Values estimated by a neural network for real and hypothetical materials (not calculations)

[ML-r2SCAN with HSE06 band edges] MgNb2O6 (space group P4_2/mnm), In replacing Mg (In_Mg), at the defect's most favorable μ limit (remark: further charges may be stable): formation energy with Fermi level in mid gap = -0.98 eV
[ML-r2SCAN] PSrBiTcSe6 (space group Pna21), (100) surface: ionization energy = 5.18 eV